Formula	Space group	System	Theory	Remark	Result
amorphous As26Si17Se57	-	-	ML-r2SCAN+D3	a learned potential made the glass	formation energy -0.20 eV/atom
Ge1 La2 P3 Pt4	P4mm, no. 99	-	ML-r²SCAN	-	bulk modulus 145 GPa
NiNb2(NH3)2O6	Pnma	-	ML-r2SCAN+U	-	hole mass 4.9 m_e
orthorhombic NiB (110)/cubic AlAs (110) stack	-	-	ML-r2SCAN+rVV10	this method failed a lab check	work of separation 1.74 J/m²
thallium neptunium fluoride TlNpF6	C2/c, no. 15	-	ML-r2SCAN+rVV10	-	hole mass 6.7 m_e
K3Ga(OH)6	R-3c	(11-20) surface, from the bulk band edges	ML-HSE06	-	ionization energy 5.30 eV
indium niobium oxide InNb3O9	P21/m, no. 11	interstitial O	ML-HSE06	further charges may be stable	transition level above valence band (0/-1) 2.41 eV
Cu(001) on Mo2B(101) (CuAl2 structure)	-	-	ML-r2SCAN+rVV10	this method failed a lab check	work of separation 3.85 J/m²
strontium manganese iridium oxide SrMnIrO6	P312, no. 149	neutral O vacancy, O-rich growth conditions	ML-r²SCAN	-	formation energy 2.63 eV
Sn16TeO31	R3m	-	ML-r²SCAN	-	electronic permittivity by r2SCAN 4.38
Li8GeTe6	Pna21	Te on Ge's site, in the growth that favours it most	ML-r2SCAN with HSE06 band edges	further charges may be stable	formation energy with Fermi level in mid gap 1.62 eV
scandium aluminum silicide Sc3Al2Si2	Cmmm, no. 65	-	ML-r²SCAN	-	phonon-limited resistivity at 300 K 26.3 μΩ cm